compound, symmetry, system, theory, remark, result
CaGd₂O₄, #62, -, "ML-r2SCAN, quasi-harmonic to first order", -, direction-averaged linear expansion coefficient αL(300 K) computed with the r2SCAN functional 12.5 ppm/K
"a-La–Ba–O (28 at.% La, 15.1 at.% Ba and 57 at.% O)", -, -, ML-r2SCAN with HSE06's shift, a learned potential made the glass; this method failed a lab check, estimated Tauc bandgap Eg 4.38 eV
In2Nb3Cl9, C2/m, -, ML-HSE06 hybrid DFT, -, estimated Eg 1.53 eV
Li₃Y₂Sc₂Ga₃Se₁₂, #88, -, ML-r2SCAN meta-GGA, -, incompressibility 53 GPa
a-SiAsSbTe (atomic ratio Si:As:Sb:Te = 4:29:10:57), -, -, an ML model of a learned potential, -, ρ 5.44 g/cc
(010) RbBiO₂ surface, #15, from the bulk band edges, ML-HSE06 hybrid DFT, -, E_vac − E_VBM 4.20 eV
Ni₃Ti₂Te₃O₁₆, #8, -, ML-r2SCAN+U, -, hole effective mass mp* 4.9 m_e
Sc₄Ti₂Mo₃N₁₂, #162, -, ML-r2SCAN meta-GGA, -, estimated Eg 0.00 eV
(11-21) TiNiP surface, #189, -, ML-r2SCAN meta-GGA, -, Ead of N using r²SCAN -1.70 eV
Ra₂PaO₃N, #71, -, ML-HSE06 hybrid DFT, -, estimated Eg 2.87 eV
Sr₄Cd₃ZnHf₈O₂₄, #2, -, ML-r2SCAN meta-GGA, -, ΔHf -3.21 eV/atom
Pnma LaInO₃(100) with a Fddd TiGe₂(111) overlayer, -, -, ML-r2SCAN+rVV10 with HSE06 band edges, this method failed a lab check, electron injection barrier 1.29 eV
film of Al₀.₅Ta₀.₅O₁.₂₂N₀.₅₂ on Si, -, -, ML-r2SCAN with hybrid band edges, a learned potential made the glass; this method failed a lab check, electron barrier height 0.45 eV
(10-1) La₂C₂N surface, #12, -, ML-r2SCAN meta-GGA, -, electron work function 2.14 eV
C12H8N2O4Sm, C2/c, -, ML-r2SCAN+rVV10, -, hole effective mass mp* 8.3 m_e
(001) BaCaZn surface, #129, -, an ML model of the study of adsorption in HSE06+D4 (starting from r2SCAN's structures), -, HSE06-D4 adsorption energy of NH₃ -0.62 eV
NiLa₃, #221, -, ML-GGA-PBEsol, -, modulus of elasticity in shear 15.5 GPa
interface of β-(AlₓGa₁₋ₓ)₂O₃ (x = 0.125) with β-Al₀.₇₅In₀.₅Ga₀.₇₅O₃ on β-Al₀.₇₅In₀.₂₅GaO₃(−201), -, -, an ML model of a dielectric-dependent hybrid with spin–orbit coupling, this method failed a lab check, conduction band discontinuity ΔEc (positive if higher in β-Al₀.₇₅In₀.₅Ga₀.₇₅O₃) 0.07 eV
Cmce LaOS(110) with an I4/mmm Y₂BiO₂(103) overlayer, -, -, ML-r2SCAN+rVV10 with HSE06 band edges, this method failed a lab check, electron injection barrier 1.51 eV
Li₃Y₄Ga₈Pd, #12, -, ML-r2SCAN meta-GGA, -, plasma frequency 2.83 eV
CsRbMnH₄, #11, -, ML-r2SCAN+rVV10, -, conduction-band effective mass 1.20 m_e
BaNiO₂, #63, Pr_{Ba} center, ML-DD-RSH-CAM, further charges may be stable; 4f levels left out, ε(1+/0) − Ev 2.15 eV
CoCaB metallic glass (atomic ratio Co:Ca:B = 45:31:24), -, -, ML-r2SCAN meta-GGA, a learned potential made the glass; the modulus is about 15% above a fully relaxed glass's, Young's modulus 62 GPa
In0.4375Ga0.5625As/AlAs0.125Sb0.875 on GaSb(001), -, -, ML-HSE06 with spin–orbit coupling, this method failed a lab check, conduction band discontinuity ΔEc (positive if higher in AlAs₀.₁₂₅Sb₀.₈₇₅) 1.27 eV
Zn₂VF₆, #136, -, ML-r2SCAN meta-GGA, -, incompressibility 115 GPa
(001) FeIr₂ surface, #12, -, ML-r2SCAN meta-GGA, -, electron work function 5.08 eV
Sm₂Mg₅Ga₄Tc₃, #123, -, ML-GGA-PBEsol, -, electrical resistivity at 300 K 39.1 μΩ-cm
NaNdS₂, #166, -, ML-r2SCAN meta-GGA, without LO-TO splitting, highest optical phonon frequency at Γ 264 1/cm
a-SiAsS (atomic ratio Si:As:S = 39:18:43), -, -, ML-r2SCAN meta-GGA, a learned potential made the glass, zero-frequency dielectric constant 6.99
K₂LiPO₄, #36, -, ML-r2SCAN+rVV10, -, incompressibility 48.4 GPa
"a-Zn–Mg–Si–O (43.1 at.% Zn, 3.9 at.% Mg, 2 at.% Si and 51 at.% O)", -, -, ML-r2SCAN meta-GGA, a learned potential made the glass, zero-frequency dielectric constant 11.5
(102) Ba₂Y₂S₅ surface, #62, -, ML-r2SCAN+rVV10, -, E_vac − E_VBM 4.72 eV